Estimates for ideal, clean interfaces

a cubic LiTl(100)/W(100) (Im$\bar{3}$m) junction was studied in ML-estimated r²SCAN+rVV10, where its separation work equals 2.63 J/m2.